A fitted model's guesses for real and hypothetical materials:

ML-r2SCAN+U run on cesium gallium rhodium oxide Cs2GaRhO4 in P-3m1, trigonal finished: modulus of rigidity = 41.0 GPa
ML-r²SCAN run on calcium tungsten carbide Ca2WC3 in Pnma, orthorhombic finished: modulus of rigidity = 52 GPa